# Approximate values from a learned model for possibly hypothetical materials

| Crystal | Symmetry | Functional | Shear-wave speed cs [km s⁻¹] |
|---|---|---|---|
| RbB6O9F | Pna21 | ML-r²SCAN | 2.78 |